Estimates, from a fitted model

For each compound: ML-estimated thermal conductivity k [W/(m K)]; ML-estimated bulk modulus K [GPa]; ML-estimated volume per atom [Å³]
Cu3SnP7: 3.3, 79, 17.91
SrTl2Se4: 0.50, 29.6, 28.9
MgP: 3.6, 62, 19.67
RbSrF3: 2.4, 42.7, 20.1
PrNaSiS4 (P21/m): 1.2, 35.4, 23.3
SrGe3Ni: 29, 77, 19.12
NbCoPb (F-43m): 6.7, 142, 18.19
LiO3Cl: 1.7, 27.4, 12.67
Gd0.95Sm0.05Lu3S6: 1.5, 79, 22.5
Be0.5Hg0.5Se: 1.2, 67, 21.8
CuVCsO4: 1.8, 39.0, 16.83
HNdMn2O6: 2.7, 156, 10.48
BaBi2O4: 1.6, 26.2, 19.15
Al44Sr7As23: 5.0, 60, 21.4
H3O6Ti3Yb: 2.8, 122, 9.67
MgGeP2: 21, 71, 21.9
SiNi10P3: 8, 199, 11.12
Cd2CsBr5: 0.46, 14.8, 33.4
KSbV2O8: 3.0, 35.1, 15.35
Ca2BaO2F2: 2.4, 81, 16.21
PbSn3Ba4O12: 4.9, 159, 14.26
PrHI2: 2.0, 28.2, 29.2
TlNaI2: 0.37, 14.3, 37.2
Rh3LaO6: 5.0, 187, 11.72
BiCl2PtS: 1.4, 44.6, 23.4
ZnAlAsO: 4.6, 88, 16.65
TlSb2AsF12: 0.59, 17.2, 16.69
EuSeO4: 3.4, 76, 14.06
Ge2.95Si0.05Bi3O10.5: 1.6, 65, 14.70
MnBa3SeS3: 1.3, 46.8, 29.0
ZnSiSb2: 13, 59, 27.0